Surrogate-model predictions

Q: What does ML-estimated HSE06 give for a nearest-neighbor pair of Te on the O site and a Si atom occupying a Hf site in monoclinic HfO2 (P21/c) (remark: shallow levels aren't counted)?
A: The +2/0 thermodynamic level (from VBM) is 2.12 eV.

Task: estimate the ML-HSE06 result for one Ta atom in place of a host Ga atom and Y on the Ga sublattice side by side in wurtzite GaN (remark: shallow levels aren't counted).
Answer: +1/0 level, VBM-referenced 2.96 eV

Task: estimate the estimated HSE06 result for a complex of a boron atom occupying an indium site and a Ge_In substitution in bixbyite In2O3 (remark: shallow levels aren't counted).
Answer: +2/+1 level relative to the VBM 0.58 eV

Task: estimate the ML-predicted HSE06 result for As on Si's site next to interstitial Na in alpha-quartz SiO2 (remark: shallow levels aren't counted).
Answer: thermodynamic +2/+1 level above the valence band 2.86 eV

Q: What does ML-estimated HSE06 give for a complex of Pt substituting for Si and Bi at a site normally held by Si at nearest-neighbour separation in 4H-SiC (remark: shallow levels aren't counted)?
A: The transition level above valence band (0/-1) is 2.05 eV.

Task: estimate the ML-estimated HSE06 result for La at a Ga site next to substitutional Ta on the Ga sublattice in monoclinic Ga2O3 (remark: shallow levels aren't counted).
Answer: transition level for +1/0 relative to the VBM 3.82 eV

Task: estimate the estimated HSE06 result for a single Al atom replacing C in the first coordination shell of the Cu interstitial in diamond (remark: shallow levels aren't counted).
Answer: thermodynamic charge transition level (-1/-2) from the valence band 5.09 eV

Task: estimate the ML-estimated HSE06 result for a vacancy on the O sublattice paired with Fe at an interstitial site at nearest-neighbour distance in quartz-type GeO2 (remark: shallow levels aren't counted).
Answer: ε(+4/+3) above the valence band maximum 1.16 eV

Q: What does ML-predicted HSE06 give for Mo on La's site next to Sc on La's site in hexagonal La2O3 (P-3m1) (remark: shallow levels aren't counted)?
A: The ε(+3/+2) above the valence band maximum is 2.36 eV.

Task: estimate the ML-predicted HSE06 result for the N_O-Co_i complex in θ-Al2O3 (C2/m) (remark: shallow levels aren't counted).
Answer: energy of the +2/+1 transition above the valence band top 1.38 eV

Q: What does surrogate HSE06 give for a F_i interstitial paired with a Mn_i interstitial in zinc-blende SiGe (F-43m) (an ordered alloy) (remark: shallow levels aren't counted)?
A: The position of the +1/0 level above the VBM is 0.5 eV.

Q: What does ML-estimated HSE06 give for a Ca_Al substitution next to a Ni interstitial in wurtzite AlN (remark: shallow levels aren't counted)?
A: The location of ε(+2/+1) above the valence band edge is 0.15 eV.

Q: What does ML-estimated HSE06 give for the Br-on-O substitution adjacent to Ag substituting for Zn in wurtzite ZnO (P63mc) (remark: shallow levels aren't counted)?
A: The thermodynamic +1/0 level above the valence band is 0.74 eV.

Task: estimate the ML-predicted HSE06 result for the Li_Zn-W_Zn complex in zinc-blende ZnTe (remark: shallow levels aren't counted).
Answer: location of ε(0/-1) above the valence band edge 1.22 eV

Task: estimate the ML-predicted HSE06 result for a complex of lutetium at a zirconium site and a V_Zr vacancy in Hf0.5Zr0.5O2 in hafnia's polar orthorhombic form, with Hf and Zr in alternate (001) planes (remark: shallow levels aren't counted).
Answer: thermodynamic -3/-5 level above the valence band 2.17 eV

Q: What does ML-estimated HSE06 give for the S_O-Ta_Sn complex in rutile SnO2 (remark: shallow levels aren't counted)?
A: The transition level for +5/+3 relative to the VBM is 0.64 eV.

Task: estimate the ML-estimated HSE06 result for In on Zr's site next to interstitial Cl in monoclinic ZrO2 (remark: shallow levels aren't counted).
Answer: thermodynamic +1/0 level above the valence band 0.94 eV

Task: estimate the ML-predicted DFT-HSE06 result for Ti on Mg's site next to interstitial vanadium (V, which isn't a vacancy) in MgO (Fm-3m) (remark: shallow levels aren't counted).
Answer: transition level ε(0/−) measured from the VBM 6.29 eV

Task: estimate the ML-predicted HSE06 result for the Ag_Si-In_Si pair in beta-Si3N4 (P63/m) (remark: shallow levels aren't counted).
Answer: transition level above valence band (-1/-2) 1.45 eV

Task: estimate the ML-predicted HSE06 result for the Re_Ga substitutional defect paired with one Si atom in place of a host In atom at nearest-neighbour distance in InGaZnO4 (P2/m) (an ordered alloy) (remark: shallow levels aren't counted).
Answer: transition level above valence band (+4/+3) 1.59 eV

Q: What does estimated HSE06 give for Bi replacing a Si atom paired with a Cl_Si substitution in diamond cubic Si (remark: shallow levels aren't counted)?
A: The +1/0 ionization level above the VBM is 0.73 eV.